Estimated by a model fitted to DFT

| crystal | symmetry | system | functional | result |
|---|---|---|---|---|
| diamond cubic silicon | - | sulfur at a substitutional site paired with a lithium interstitial defect (S_{Si}–Li_{i}) | ML-predicted HSE06 | pairing energy (energy released on pairing) for S_{Si}⁰ + Li_{i}¹⁺ + e⁻ → (S_{Si}–Li_{i})⁰ 0.78 eV |
| zinc-blende cadmium telluride | - | tellurium vacancy paired with a vanadium interstitial defect | ML-estimated HSE06 | pairing energy (energy released on pairing) for V_{Te}⁰ + vanadium_{i}⁰ → (V_{Te}–vanadium_{i})⁰ 0.85 eV |
| rhombohedral LaAlO3 | R-3c | S on O's site next to Y on La's site | surrogate HSE06 | pairing energy (energy released on pairing) for neutral pair from neutral constituents 0.15 eV |
| β-silicon nitride | - | nitrogen-site carbon paired with silicon-site scandium (CN–ScSi) | surrogate HSE06 | pairing energy (energy released on pairing) for C_{N}¹⁻ + Sc_{Si}¹⁻ → (C_{N}–Sc_{Si})²⁻ -1.3 eV |
| HfO2 (hafnia) | Pca2_1, no. 29 | oxygen-site bromine paired with a native oxygen interstitial (Br_{O}–O_{i}) | ML-estimated HSE06 | pairing energy (energy released on pairing) for Br_{O}²⁺ + O_{i}²⁺ → (Br_{O}–O_{i})⁴⁺ 0.25 eV |
| ZB indium phosphide | - | indium-site carbon paired with a phosphorus-on-indium antisite defect (CIn–PIn) | ML-estimated HSE06 | pairing energy (energy released on pairing) for C_{In}¹⁺ + P_{In}⁰ → (C_{In}–P_{In})¹⁺ 0.96 eV |
| ZrSiO4 (zirconium silicate) | I4_1/amd, no. 141 | zirconium-site iron paired with oxygen-site nitrogen (FeZr–NO) | estimated HSE06 | pairing energy (energy released on pairing) for Fe_{Zr}²⁻ + N_{O}¹⁻ → (Fe_{Zr}–N_{O})³⁻ -0.77 eV |
| rutile tin dioxide | - | tin-site beryllium paired with oxygen-site gallium (BeSn–GaO) | ML-estimated HSE06 | pairing energy (energy released on pairing) for Fermi energy at the valence band edge 3.01 eV |